Output of a DFT surrogate for real and hypothetical materials (not calculations):

ML-r²SCAN gives TbNbGe in P3m1 a modulus of rigidity of 45.4 GPa.

ML-r²SCAN predicts that an isolated H impurity in body-centered cubic elemental rhodium has a heat of solution with respect to the pure elemental solute of 0.67 eV.

ML-HSE predicts that Sr2Ag2ZrS5 in C2/m, No. 12 has a high-frequency dielectric constant ε_∞ of 6.45.

ML-r2SCAN with HSE06 band edges predicts that ZnTe(001) contacted by ScNi2Ga (remark: this method failed a lab check) has a Schottky barrier Φ_n of 0.82 eV.

ML-r²SCAN predicts that a neutral S vacancy defect (Vac_S) in CuInWS4 in I-4, No. 82 (S-rich) has an E_f of 2.69 eV.

ML-r2SCAN+rVV10 predicts that the cubic NdZn(110)/monoclinic BiO2(100) interface (remark: this method failed a lab check) has a W_sep of 4.15 J/m2.

ML-r2SCAN+rVV10 predicts that Pnma Sb2Se3(100) on Imma Ca3GeO(121) (remark: this method failed a lab check) has a W_sep of 1.23 J/m2.

ML-r²SCAN gives Ba2CaAg in Cmcm, No. 63 a B_0 of 14.5 GPa.

ML-r²SCAN gives an InRu/a-Al2O3 gate stack (remark: a learned potential made the glass) a work of separation W_sep without relaxation of 0.48 J/m2.

ML-r2SCAN with HSE06 band edges gives GaN(10-10) contacted by Ta5Si3 (remark: this method failed a lab check) a Schottky barrier Φ_n of 0.84 eV.

an ML model of a dielectric-dependent hybrid with spin–orbit coupling predicts that β-In0.25Ga1.75O3/β-AlGaO3 on β-Al0.75Ga1.25O3(001) (remark: this method failed a lab check) has a valence band lineup (β-In0.25Ga1.75O3 measured from β-AlGaO3) of 0.18 eV.

ML-HSE gives Ce8CuIr7C14N2 in P1 a predicted E_gap of 0.00 eV.